Surrogate-model predictions

| formula | method | remark | work of separation [J m⁻²] |
|---|---|---|---|
| tetragonal Hf3Ge(110) grown on hexagonal Nb2AlC(0001) | estimated r2SCAN+rVV10 | - | 4.84 |
| cubic HoHg(110) grown on trigonal ditantalum nitride (0001) | estimated r2SCAN+rVV10 | - | 3.37 |
| tetragonal Ta2Ni(211) grown on cubic lithium bromide (100) | estimated r2SCAN+rVV10 | this method failed a lab check: work of separation | 0.74 |
| cubic K3OI(100) grown on rhombohedral antimony telluride (0001) | estimated r2SCAN+rVV10 | - | 0.65 |
| orthorhombic AlInN2(100) [wurtzite (11-20)] grown on cubic HfPdSn(100) | estimated r2SCAN+rVV10 | - | 2.11 |
| tetragonal NbPd3(112) grown on hexagonal Pm(0001) | estimated r2SCAN+rVV10 | - | 3.38 |
| cubic rubidium selenide (111) grown on orthorhombic yttrium scandate (110) | estimated r2SCAN+rVV10 | - | 0.82 |
| cubic silicon(110) grown on trigonal Mg3Nb6O11(0001) | estimated r2SCAN+rVV10 | - | 1.34 |